Surrogate-model predictions

ML-estimated HSE06 gives Ag occupying one Ga site with Zn occupying one Ga site as its nearest neighbour in In0.5Ga0.5As, with In and Ga in alternate (001) planes (the real alloy is mostly random) (remark: shallow levels aren't counted) a 0/-1 thermodynamic level (from VBM) of 0.12 eV. ML-estimated HSE06 predicts that a F_i interstitial beside substitutional Zr on the Sn sublattice in tetragonal rutile SnO2 (remark: shallow levels aren't counted) has a +1/0 charge-state transition energy above the VBM of 0.4 eV. estimated HSE06 predicts that the Mn_i-N_i complex in monoclinic HfO2 (remark: shallow levels aren't counted) has a transition level for -2/-3 relative to the VBM of 4.58 eV. ML-predicted HSE06 predicts that a complex of the Ti-on-B substitution and a single N vacancy at nearest-neighbour separation in bulk hexagonal BN (remark: shallow levels aren't counted) has a +1/0 level relative to the VBM of 2.18 eV. surrogate HSE06 gives a complex of one Fe atom in place of a host Ga atom and the La_Ga substitutional defect at nearest-neighbour separation in alpha-GaN (remark: shallow levels aren't counted) a ε(0/-1) above the valence band maximum of 2.7 eV. ML-estimated HSE06 predicts that Mg on Zr's site next to Y on Zr's site in monoclinic ZrO2 (space group P21/c) (remark: shallow levels aren't counted) has a transition level above valence band (0/-1) of 0.99 eV. ML-estimated HSE predicts that a pair made of a Ca substitutional and interstitial vanadium in diamond cubic silicon (space group Fd-3m) (remark: shallow levels aren't counted) has a (2+/+) thermodynamic transition level above the valence band edge of 0.11 eV. surrogate HSE06 predicts that the Mg-on-Al substitution in the first coordination shell of the Cl_i defect in B3 AlAs (remark: shallow levels aren't counted) has a thermodynamic charge transition level (0/-2) from the valence band of 1.63 eV. ML-HSE06 gives Ca substituting for Zn paired with Li substituting for In at nearest-neighbour distance in InGaZnO4 (space group P2/m) (an ordered alloy) (remark: shallow levels aren't counted) a -1/-2 charge-state transition energy above the VBM of 1.2 eV. surrogate HSE06 gives the Be_Si-Sc_C complex in 3C-SiC (remark: shallow levels aren't counted) a transition level above valence band (+2/+1) of 0.26 eV. ML-predicted HSE06 gives Be on La's site next to Ti on La's site in hexagonal La2O3 (space group P-3m1) (remark: shallow levels aren't counted) a -2/-3 ionization level above the VBM of 5.11 eV. surrogate HSE06 gives As at an O site beside Al in place of one Ga atom in β-Ga2O3 (space group C2/m) (remark: shallow levels aren't counted) a E(0/-1) − E_VBM of 2.67 eV. surrogate HSE06 gives substitutional Fe on the Al sublattice next to a W atom occupying an Al site in alpha-Al2O3 (space group R-3c) (remark: shallow levels aren't counted) a location of ε(+2/+1) above the valence band edge of 3.18 eV. surrogate HSE06 predicts that the first-neighbour pair formed by a single F atom replacing P and O occupying one P site in zinc-blende GaP (remark: shallow levels aren't counted) has a transition level above valence band (+1/0) of 1.43 eV. ML-HSE06 gives a complex of substitutional lithium on the hafnium sublattice and tungsten replacing a hafnium atom in HfZrO4 (space group Pc) (an ordered alloy) (remark: shallow levels aren't counted) a transition level for -1/-2 relative to the VBM of 3.66 eV. surrogate HSE06 predicts that K at an interstitial site next to the Zn interstitial in wurtzite ZnO (space group P63mc) (remark: shallow levels aren't counted) has a thermodynamic charge transition level (+3/+1) from the valence band of 2.32 eV. estimated HSE06 predicts that a nearest-neighbor pair of Y on the Mo site and Sc substituting for Mo in bulk 2H-MoS2 (remark: shallow levels aren't counted) has a -3/-4 level, VBM-referenced of 1.44 eV. ML-predicted HSE06 gives Ta on the Ge sublattice as a nearest neighbour of the Ge_O substitutional defect in α-quartz GeO2 (space group P3121) (remark: shallow levels aren't counted) a transition level above valence band (+2/+1) of 1.92 eV. ML-HSE06 gives a nearest-neighbor pair of a La atom occupying a Ti site and substitutional B on the Ti sublattice in anatase (TiO2) (remark: shallow levels aren't counted) a +1/0 level, VBM-referenced of 0.86 eV. ML-HSE06 predicts that B on Si's site next to a vacancy of Si in beta-Si3N4 (space group P63/m) (remark: shallow levels aren't counted) has a +1/0 level, VBM-referenced of 0.4 eV. ML-estimated HSE06 gives Ta on Be's site next to interstitial Fe in α-BeO (remark: shallow levels aren't counted) a (-3/-4) level measured from the valence band maximum of 9.36 eV. estimated HSE06 gives an Al_In substitution paired with an iron interstitial in bixbyite In2O3 (remark: shallow levels aren't counted) a E(+2/+1) − E_VBM of 2 eV. estimated HSE06 predicts that the nearest-neighbour pair of substitutional Be on the Si site and Sr substituting for Hf in hafnon, HfSiO4 (remark: shallow levels aren't counted) has an energy of the -3/-4 transition above the valence band top of 2.91 eV. estimated HSE06 predicts that the As_Ge-Mn_i complex in diamond-cubic Ge (remark: shallow levels aren't counted) has a transition level above valence band (+1/0) of 0.59 eV. surrogate HSE06 gives a complex of P in place of one Si atom and an Y atom occupying a Si site in alpha-quartz SiO2 (space group P3221) (remark: shallow levels aren't counted) a +2/+1 level, VBM-referenced of 0.13 eV. ML-estimated HSE06 predicts that In on the Sc site paired with substitutional W on the Sc sublattice in cubic Sc2O3 (space group Ia-3) (remark: shallow levels aren't counted) has a -1/-2 level, VBM-referenced of 5.36 eV. estimated HSE06 gives the Hf_Al-Mn_Al complex in wurtzite AlN (remark: shallow levels aren't counted) a transition level above valence band (+1/0) of 1.75 eV. ML-predicted HSE06 gives a nearest-neighbor pair of a vacant carbon site and substitutional nickel on the carbon sublattice in cubic diamond (C) (remark: shallow levels aren't counted) a transition level for 0/-1 relative to the VBM of 1.97 eV. ML-HSE06 gives the La_Zn-C_i complex in zinc-blende ZnS (remark: shallow levels aren't counted) a transition level above valence band (+1/0) of 1.98 eV. ML-predicted HSE06 predicts that the Si_Sn substitutional defect with Ga on the Sn sublattice as its nearest neighbour in tetragonal SnO (remark: shallow levels aren't counted) has a +1/0 level relative to the VBM of 0.2 eV.